chromium(110)/ZrO2-ended barium zirconate (001) was studied in ML-r²SCAN+rVV10 with HSE06 band edges, where its electron barrier height equals 1.0 eV.

Pt3Sn(111)/sodium fluoride (110) was studied in ML-r²SCAN+rVV10 with HSE06 band edges, where its electron barrier height equals 3.9 eV.

Ga24WB7N32 (P1, no. 1) was studied in ML-r²SCAN, where its αV/3 at 300 K equals 4 ppm/K.

Within ML-r²SCAN, the Mo_Ru + Ru_Mo antisite pair in MgMoRu2 (P4/mmm, no. 123) (charge: 0) is found to have an energy required to interchange two atoms on nearby lattice sites of 0.3 eV.

FrLa(SeO3)2 (C2/c, no. 15) was studied in ML-HSE, where its estimated E_gap equals 5.5 eV.

amorphous Ta0.8Sm0.2O2.3 on 4H-SiC was studied in ML-r²SCAN with hybrid band edges (remark: a learned potential made the glass; this method failed a lab check; 4f levels left out), where its electron injection barrier equals 0.3 eV.

The (10-11) surface plane of HfV2 (P6/mmm, no. 191) was studied in ML-r²SCAN, where its work function φ equals 3.8 eV.

Pnma PrScO3(100) on I-42d CuAlS2(110) was studied in ML-r²SCAN+rVV10 (remark: this method failed a lab check), where its work of separation equals 1.5 J/m^2.

V2Ga5 on AlGaSb2(001) was studied in ML-r²SCAN, where its specific interfacial energy equals 1.1 J/m^2.

Y3Bi8InTa4O28 (P2/m) was studied in ML-r²SCAN, where its modulus of rigidity equals 65 GPa.

a tantalum monoboride contact on aluminum antimonide (110) was studied in ML-r²SCAN, where its specific interfacial energy equals 1.8 J/m^2.

Within an ML model of the study of adsorption in HSE06 (starting from r²SCAN's structures), the (010) surface of NiPt3O6 (Cmmm) is found to have an energy of adsorption of H2O from the Heyd–Scuseria–Ernzerhof (HSE06) functional of -1.2 eV.